These calculated values have been blurred a little, so none is exact

WS2 (P63/mmc), diffusing Al interstitials, q = +1, bulk 2H
functional: approximate r2SCAN
remark: r2SCAN's barrier changed by -0.12 eV from the smaller supercell to the larger, so it may not be converged in the cell's size
rate-limiting migration barrier (within the (0 0 1) plane): 1.91 eV

bcc Mo, O(i)
functional: approximate r2SCAN
energy barrier for diffusion (excluding formation) (in all three dimensions): 0.28 eV

GaP, Ta interstitial carrying total charge +2, zinc-blende, unpaired electrons: 3
functional: approximate r2SCAN
remark: If the spin changes on the way, to 1 unpaired electrons, the barrier in r2SCAN could be as low as 1.89 eV; If the spin changes on the way, to 1 unpaired electrons, the barrier in HSE06 could be as low as 2.06 eV
diffusion barrier (in all three dimensions): 2.52 eV

bixbyite In2O3, F on O's site next to Zn on In's site
functional: approximate HSE06
binding energy (positive if they attract) (between neutral defects): 1.73 eV

zinc-blende ZnSe, mobile interstitial As [-1]
functional: approximate HSE06
remark: In r2SCAN, at the highest saddle, a mostly filled level lies 0.18 eV above the host's conduction edge, so with that method's gap the defect may not hold this charge there
migration barrier (in all three dimensions): 1.28 eV

monoclinic HfO2, Ca replacing a Hf atom next to substitutional Nb on the Hf sublattice
functional: approximate HSE06
binding energy associated with Ca_Hf(-2) + Nb_Hf(0) → Ca_Hf–Nb_Hf(-2): 0.32 eV

alpha-quartz SiO2 (P3221), extra Li atom between lattice sites immediately neighbouring the C-on-Si substitution
functional: approximate HSE06
remark: C_Si–Li_i can rearrange into a lower defect; the host may rearrange around Li_i(-1)
binding energy (positive if they attract) (C_Si(0) + Li_i(-1) → C_Si–Li_i(-1)): 1.96 eV

HfZrO4 (Pc), Sc substituting for Hf next to N occupying one O site, an ordered alloy
functional: approximate HSE06
binding energy (positive if they attract) (N_O(+4) + Sc_Hf(-1) → N_O–Sc_Hf(+3)): 1.39 eV